Machine-learning estimates, not calculations

With surrogate HSE06, we obtain for the first-neighbour pair formed by the P_O substitutional defect and one Si atom in place of a host Hf atom in polar orthorhombic HfO2 a pair binding energy for a Fermi level at the host's own trapped hole's level of 2.25 eV.

With surrogate r2SCAN, we obtain for the +1 state of diffusing P interstitials in InGaZnO4 (ordered crystalline) a rate-limiting migration barrier of 1.02 eV.

Calculations on a complex of Mg replacing a B atom and a vacancy on the B site in cubic BAs (F-43m) with ML-HSE06 yield a neutral-state association energy of 1.18 eV.

With ML-estimated HSE06, we obtain for the 1NN complex of a single Be atom replacing Ga with the Re_Ga substitutional defect in β-Ga2O3 a binding energy (positive if they attract) (between neutral defects) of 2.92 eV.